Machine-learning estimates, not calculations

{"formula": "Ta (100) on top of Pt₂Ge (10-10)", "xc": "ML-estimated r2SCAN+rVV10", "work of separation [J/m²]": 4.99}
{"formula": "TiO (20-1) on top of Ca (110)", "xc": "ML-estimated r2SCAN+rVV10", "work of separation [J/m²]": 1.59}
{"formula": "NiSi (011) on top of NbAs (101)", "xc": "ML-estimated r2SCAN+rVV10", "work of separation [J/m²]": 2.53}
{"formula": "NbC (110) with a Co (0001) overlayer", "xc": "ML-estimated r2SCAN+rVV10", "remark": "this method has passed no lab check, and failed one on pairs that react", "work of separation [J/m²]": 4.26}